Estimates, from a fitted model

Columns: ML-estimated fundamental band gap [eV]; ML-estimated volume per atom [Å³]; ML-estimated Debye temperature θ_D [K]
K$_2$SrO$_2$ | 4.23 19.9 336
ZnSiAg$_2$Sb$_2$Se$_7$ | 1.54 25 176
Li$_2$MgGe | 0.88 16.8 463
V0.9Y0.1O2 | 0.87 11.5 524
Cs2MgSn3S8 (P212121) | 2.63 29 187
NaGaS2 | 3.55 22 265
Ba$_2$As$_{0.8}$Sb$_{1.2}$S$_5$ | 1.87 28 214
Rb$_{1.0625}$K$_{0.1875}$Bi$_{7.25}$Pb$_{3.5}$Se$_{15}$ | 0.47 29 164
Ca$_2$H$_3$I$_{0.2}$Br$_{0.8}$ (P$\bar{3}$m1, no. 164) | 3.32 16.1 378
Ba$_2$SrWO$_6$ | 3.65 15.8 304
CaZrB$_2$O$_6$ | 5.99 11.2 589
Tl$_{1.98}$Ag$_{0.02}$InGaTe$_4$ | 0.88 31 141
Gd4GaHgSbS10 | 2.29 22 248
Pr$_{0.94}$Sc$_{0.06}$PS$_4$ | 2.99 24 268
RbLa2TaO6 | 4.61 16.4 316
Sr2Mn0.98Cd0.02Ti2O7 | 2.46 12.5 481
KGaP2BHO9 | 6.48 11.5 484
Na0.6Cu0.4In5S8 | 1.87 23 251
Cl$_{0.1}$N$_{0.9}$ | 4.56 15.5 203
SrHgSiTe$_4$ | 1.37 33 149
Gd0.96Lu0.04Al3B4O12 | 7.07 9.1 704
Cu0.08Ag0.92I (F-43m) | 2.69 33 107
Cu$_{1.96}$K$_{0.04}$MnGeS$_4$ | 2.22 19.5 307
Fe(BrO3)3 | 2.47 14.8 266